Approximate values from a learned model for possibly hypothetical materials (not first-principles results).

With ML-r2SCAN+rVV10, we obtain for tetragonal BaLa2CdSe5 in I4/mcm, No. 140 (T = 300 K) a frequency below which phonons contribute 50% of κ_L of 34 cm-1. With ML-DFT-r2SCAN, we obtain for monoclinic Ba3CdPtO6 in P2_1/m, No. 11 (T = 300 K) a frequency below which phonons contribute 50% of κ_L of 45 cm-1. With ML-r2SCAN+U, we obtain for Mn3NiSn2F18 in P-1 (at 300 K) a frequency below which phonons contribute 50% of κ_L of 49 cm-1. With ML-DFT-r2SCAN, we obtain for Sr2Y2O7 in Imma (at 300 K) a frequency below which phonons contribute 50% of κ_L of 57 cm-1.